the β-Al0.25In0.25Ga1.5O3–β-Ga1.75In0.25O3 heterointerface grown on β-Al0.25Ga1.75O3(−201) was studied in an ML model of a dielectric-dependent hybrid+SOC (remark: this method failed a lab check), where its conduction band lineup (β-In0.25Ga1.75O3 measured from β-Al0.25In0.25Ga1.5O3) equals -0.2 eV. Within an ML model of a learned potential, a-Te-Ge-Si (11 at.% Ge and 3 at.% Si, balance Te) is found to have a mass per unit volume of 5.4 g/cm^3. Within ML-HSE06, the (10-11) surface of strontium lithium phosphide (SrLiP) (P63/mmc, #194) (from the bulk band edges) is found to have an ionisation energy of 2.6 eV. The (100) surface of beryllium tin bromide (BeSnBr4) (C2/m, #12) was studied in ML-r2SCAN+rVV10, where its ionisation energy equals 6.6 eV.